Machine-learning estimates, not calculations

Within ML-r2SCAN+rVV10, Cmcm ScGe(010) on P63/mmc Re(10-11) is found to have a separation work of 3.9 J m-2.
rhombohedral KErS2(0001) covered by fcc Pd(111) was studied in ML-r2SCAN+rVV10 (remark: this method failed a lab check: work of separation), where its separation work equals 0.5 J m-2.